Approximate values from a learned model for known or invented materials (not calculations):

When Sc₈CoNi₇ (Im-3m) is calculated with ML-DFT-r2SCAN, the imaginary part of the dielectric constant due to interband transitions at 0.75 eV is 24. When Ga4NiAg9PdRh9 (P1) is calculated with ML-DFT-r2SCAN, the imaginary part of the dielectric constant due to interband transitions at 0.75 eV is 62. When Ca₃Rh₂P₄ (C2/m) is calculated with ML-DFT-r2SCAN, the imaginary part of the dielectric constant due to interband transitions at 0.75 eV is 24. We ran ML-DFT-r2SCAN on Ni₄PIr₃Pd₁₆ (R-3m) and found that its imaginary part of the dielectric constant due to interband transitions at 0.75 eV is 89. When ScAl₂Ga₆ (P2/m) is calculated with ML-DFT-r2SCAN, the imaginary part of the dielectric constant due to interband transitions at 0.75 eV is 107. We ran ML-DFT-r2SCAN on Y4ScIn2 (R-3m) and found that its imaginary part of the dielectric constant due to interband transitions at 0.75 eV is 32. We ran ML-DFT-r2SCAN on ScPdGa (Pnma) and found that its imaginary part of the dielectric constant due to interband transitions at 0.75 eV is 44. We ran ML-DFT-r2SCAN on Y₂NiRh₄B₄ (Fmmm) and found that its imaginary part of the dielectric constant due to interband transitions at 0.75 eV is 31.